| Compound | Functional | Remark | Ideal work of separation with unrelaxed surfaces [J m-2] |
|---|---|---|---|
| Al2O3/crystalline W3IrN4 interface | ML-r2SCAN meta-GGA | a learned potential made the glass | 1.30 |